Predictions of a model fitted to DFT for materials that may not exist (not calculations)

At the ML-r2SCAN level, a dilute W dopant in cubic zinc (Zn) (space group Im$\bar{3}$m) shows a ΔH$_{sol}$ (elemental solute reference) of 2.30 eV. According to ML-r²SCAN+rVV10, monoclinic Pb$_{3}$Pa$_{2}$Se$_{8}$ (space group C2/m) has an effective mass of holes of 0.89 m0. At the ML-r²SCAN with hybrid band edges level, a Dy$_{0.9}$Si$_{0.1}$O$_{1.55}$/Ge stack (remark: a learned potential made the glass; this method failed a lab check; 4f levels left out) shows an E$_{c}$(Dy$_{0.9}$Si$_{0.1}$O$_{1.55}$) - E$_{c}$(Ge) of 2.68 eV. At the ML-r2SCAN level, the Mo(Tc) alloy at 600 K shows a grain-boundary segregation free energy ΔG$_{seg}$ of -0.37 eV. At the ML-r²SCAN+rVV10 with HSE06 band edges level, P21/m NbSe3(001) on Fd-3m Si(100) (remark: this method failed a lab check) shows an n-type SBH of 0.49 eV. At the ML-r2SCAN level, Mg in hcp Co at 850 K shows a grain-boundary segregation free energy ΔG$_{seg}$ of -0.45 eV. According to ML-r²SCAN with HSE06 band edges, a La$_{3}$In contact on Ge(001) (remark: this method failed a lab check) has an n-type SBH of 0.24 eV. According to ML-r2SCAN, non-crystalline InTeS (atomic ratio In:Te:S = 21:48:31) (remark: a learned potential made the glass) has a static relative permittivity of 26.8. At the ML-r2SCAN level, a (102)-oriented tetragonal BaCaF surface (space group P4/nmm) shows a vacuum work function of 2.43 eV. According to ML-r2SCAN, the (101) surface of Sc3CuGe2 (space group Pnma) has a surface energy per unit area of 1.32 J/m^2. At the ML-r²SCAN+rVV10 level, amorphous Ga53Si33Al14 oxide (remark: a learned potential made the glass) shows a density of 3.75 g/cm³. At the ML-r2SCAN level, a (310)-oriented cubic MgNb$_{2}$N$_{4}$ surface (space group Fd$\bar{3}$m) shows a surface energy per unit area of 1.50 J/m^2.